Surrogate-model predictions

Within estimated r²SCAN+rVV10, the interface between Pb (001) and B-terminated HfB2 (0001) (remark: this method has passed no lab check, and failed one on pairs that react) is found to have a work of separation of 2.02 J/m².
Within estimated r²SCAN+rVV10, R-3m MoB2 (10-11) deposited on Cmcm TiSi2 (021) is found to have a work of separation of 3.65 J/m².
Within estimated r²SCAN+rVV10, Fd-3m LiGa (110) deposited on I-42d AgGaTe2 (103) (remark: this method failed a lab check: work of separation) is found to have a work of separation of 1.2 J/m².
Within estimated r²SCAN+rVV10, I4/m Nb5Te4(100) on Pm-3m ZrRu(100) is found to have a work of separation of 2.2 J/m².